ML-r²SCAN predicts that srilankite ZrTi2O6 has a bulk modulus B0 of 198 GPa.
ML-r2SCAN+rVV10 with HSE06 band edges gives I41md TaAs(001) on R-3c AlF3(01-12) (remark: this method failed a lab check) an electron Schottky barrier of 3.25 eV.
ML-r²SCAN gives the (10-2) face of monoclinic Ti6Ni6OsZn (C2/m, #12) a WF of 4.18 eV.
ML-HSE predicts that tetragonal Ba8Bi5As (I-4, #82) has an estimated electronic band gap of 0.00 eV.
ML-r²SCAN gives crystalline CuSc deposited on a-SiO2 (remark: a learned potential made the glass; this method failed a lab check) an effective gate work function φm,eff of 3.35 eV.
ML-HSE06 + SOC gives the AlAs1−xSbx (x = 0.0625)/GaAs heterojunction, coherently strained to (001)-oriented In0.125Ga0.875As (remark: this method failed a lab check) a valence band offset ΔEv (positive if lower in GaAs) of -0.47 eV.
ML-r2SCAN+rVV10 gives CuAu-type NbIr(100) on top of tetragonal SnO2(100) (remark: this method failed a lab check) a work of interfacial separation of 3.75 J/m².
ML-r2SCAN+U predicts that orthorhombic Pb3CdRu4O14 (Pmna, #53) has an estimated electronic band gap of 0.00 eV.
ML-r²SCAN predicts that a neutral C vacancy defect (Vac_{C}) in monoclinic Ta5Hf3C4 (Pm, #6) (C-rich regime) has an E_form of 2.97 eV.
ML-HSE gives Mo vacancy in MoWSe2S2 (P-6m2) (remark: further charges may be stable) a (0/-) charge transition level above the VBM of 0.73 eV.
ML-r²SCAN predicts that trigonal MgBeSeO (P3m1, #156) (remark: without LO-TO splitting) has an ω_max(Γ) of 749 cm^-1.
ML-r²SCAN gives the Te–Zn exchange defect in orthorhombic BaZnTe2O7 (Ama2, #40) (charge: 0) an E_f (close antisite pair) of 3.02 eV.
ML-r2SCAN+rVV10 with HSE06 band edges predicts that a cubic RuAl(110) contact on rhombohedral NaInS2(10-14) (remark: this method failed a lab check) has an electron Schottky barrier of 0.28 eV.
ML-r2SCAN+rVV10 predicts that amorphous As14S8Te78 (remark: a learned potential made the glass) has a mass density of 5.43 g/cm³.
ML-HSE predicts that trigonal Ca2O2(O2) (P-3m1, #164) has an estimated electronic band gap of 4.69 eV.